Surrogate-model predictions

When the P6_3/mcm Sc5Ge3(10-10)/P6_3/mmc Ta2AlC(0001) interface is calculated with ML-r²SCAN+rVV10, the work of separation is 4.05 J/m². We ran ML-r²SCAN+rVV10 on the Pm-3m PdCu3(100)/Fd-3m Fe3O4(100) interface and found that its work of separation is 1.71 J/m². When the Fd-3m PrPt2(111)/Pm-3n V3Si(100) interface is calculated with ML-r²SCAN+rVV10, the work of separation is 3.66 J/m². When the I4/mcm Ta2B(101)/P6_3/mmc Er(0001) interface is calculated with ML-r²SCAN+rVV10, the work of separation is 3.5 J/m². When Pm-3m ThRh3(100) on Pnma SrSnO3(010) is calculated with ML-r²SCAN+rVV10 (remark: this method failed a lab check: work of separation), the work of separation is 3.54 J/m². When the P6_3mc CdBr2(0001)/F-43m GaN(111)A interface is calculated with ML-r²SCAN+rVV10, the work of separation is 0.88 J/m². When Fm-3m Co2MnAl(100) on Im-3m Li(100) is calculated with ML-r²SCAN+rVV10, the work of separation is 2.31 J/m². When the I4/mcm CuAl2(211)/R-3m RbYS2(10-14) interface is calculated with ML-r²SCAN+rVV10 (remark: this method failed a lab check: work of separation), the work of separation is 0.82 J/m². When the P-3m1 Ag2BaS2(0001)/R-3m Sb2Te2Se(0001) interface is calculated with ML-r²SCAN+rVV10, the work of separation is 0.59 J/m². We ran ML-r²SCAN+rVV10 on the C2/m NbSb2(20-1)/Pm-3m HoMg(100) interface and found that its work of separation is 2.57 J/m². When a La(001)/V-terminated aluminium diboride-structured VB2(0001) stack is calculated with ML-r²SCAN+rVV10 (remark: this method has passed no lab check, and failed one on pairs that react), the work of separation is 2.83 J/m². When the I4/mcm Ni2B(110)/Pm-3m LuPd(111) interface is calculated with ML-r²SCAN+rVV10, the work of separation is 3.75 J/m². We ran ML-r²SCAN+rVV10 on the R-3m PdCoO2(01-12)/Fm-3m Al(110) interface and found that its work of separation is 2.7 J/m². When the R-3m PdCoO2(01-12)/Pm-3m SrTl(110) interface is calculated with ML-r²SCAN+rVV10, the work of separation is 2 J/m². When Pm-3m VTc(110) on Fd-3m Fe3O4(110) is calculated with ML-r²SCAN+rVV10, the work of separation is 3.67 J/m². When P63/mmc Ti(10-11) on P4/mmm MnPd(001) is calculated with ML-r²SCAN+rVV10, the work of separation is 4.46 J/m². When I41/amd Mo2N(100) on P6222 NbGe2(10-10) is calculated with ML-r²SCAN+rVV10, the work of separation is 2.9 J/m². We ran ML-r²SCAN+rVV10 on the P4_2/mnm Ti2N(110)/P6_3/mmc Cd(0001) interface and found that its work of separation is 2.67 J/m². We ran ML-r²SCAN+rVV10 on the C2/c LaNbO4(22-1)/P2_1/m Zn3Mo2O9(001) interface and found that its work of separation is 1.19 J/m². When the P4_2/mnm IrO2(110)/Fm-3m ScSb(100) interface is calculated with ML-r²SCAN+rVV10, the work of separation is 3.2 J/m². When the Fm-3m VH2(111)/F-43m BeTe(111)A interface is calculated with ML-r²SCAN+rVV10 (remark: this method failed a lab check: work of separation), the work of separation is 0.85 J/m². We ran ML-r²SCAN+rVV10 on P4/mbm Hf3Ge2(111) on P63/mmc Ti2AlN(0001) and found that its work of separation is 3.98 J/m². We ran ML-r²SCAN+rVV10 on a Cd(0001)/TiAl-terminated antiperovskite-structured Ti3AlC(001) stack (remark: this method has passed no lab check, and failed one on pairs that react) and found that its work of separation is 1.76 J/m². We ran ML-r²SCAN+rVV10 on Cmcm NbB(001) on Fm-3m ErAs(100) and found that its work of separation is 2.16 J/m².